At the ML-r2SCAN meta-GGA level, glassy 47.1La₂O₃·29.4ZrO₂·19.1WO₃·4.4SiO₂ (remark: a learned potential made the glass) shows a static dielectric constant of 23.0. At the ML-r2SCAN meta-GGA level, glassy 37.9Y₂O₃·62.1SiO₂ (remark: a learned potential made the glass) shows a static dielectric constant of 11.7. At the ML-r2SCAN meta-GGA level, glassy Si₄₁C₃₈N₂₁ (at.%, 2.736 g/cm3) (remark: a learned potential made the glass) shows a static dielectric constant of 10.8. According to ML-r2SCAN meta-GGA, amorphous Zr57Ba31Nb12 oxide (remark: a learned potential made the glass) has a static dielectric constant of 18.7. At the ML-r2SCAN meta-GGA level, glassy Hf$_{0.55}$Lu$_{0.45}$O$_{x}$N$_{y}$ (N/(N+O) = 0.5) (remark: a learned potential made the glass) shows a static dielectric constant of 21.5. According to ML-r2SCAN meta-GGA, glassy 66.2HfO₂·25Al₂O₃·8.8TiO₂ (remark: a learned potential made the glass) has a static dielectric constant of 15.5. At the ML-r2SCAN meta-GGA level, glassy 51.5Al₂O₃·39.4SiO₂·9.1TiO₂ (remark: a learned potential made the glass) shows a static dielectric constant of 7.6. At the ML-r2SCAN meta-GGA level, amorphous Zn83Ni17 at 2.607 g/cm³ (remark: a learned potential made the glass) shows a static dielectric constant of 17.8. At the ML-r2SCAN meta-GGA level, glassy Si₀.₇₉B₀.₂₁O₁.₄₀₂N₀.₃₂₉ (remark: a learned potential made the glass) shows a static dielectric constant of 4.31. According to ML-r2SCAN meta-GGA, glassy Hf₀.₅₈Ti₀.₂₁Y₀.₁₁Si₀.₁O₁.₄₆₃N₀.₃₂₁ (remark: a learned potential made the glass) has a static dielectric constant of 20.7. According to ML-r2SCAN meta-GGA, glassy Si₀.₉₂Ca₀.₀₈O₁.₂₈N₀.₄₂₇ (remark: a learned potential made the glass) has a static dielectric constant of 5.69. According to ML-r2SCAN meta-GGA, amorphous Ti82Zr18 oxynitride with 46% N (remark: a learned potential made the glass) has a static dielectric constant of 35.5.